# A fitted model's guesses (not calculations)

Calculations on In0.0625Al0.0625Ga0.875Sb/In0.75Ga0.25As0.5P0.5 on InAs(001) with ML-HSE06 + SOC (remark: this method failed a lab check) yield a band offset CBM(In₀.₇₅Ga₀.₂₅As₀.₅P₀.₅) − CBM(In₀.₀₆₂₅Al₀.₀₆₂₅Ga₀.₈₇₅Sb) of -0.67 eV.